## Ir3O5 (P2)
ML-r²SCAN+U results
predicted E_gap: 0.00 eV

## Si2SO7 (Pmn21)
ML-r²SCAN results
predicted E_gap: 6.34 eV

## ZnY4N2S (P-6m2)
ML-r²SCAN results
predicted E_gap: 0.00 eV

## NbTa4Ba3O15 (P4/mbm)
ML-r²SCAN+D4 results
predicted E_gap: 0.00 eV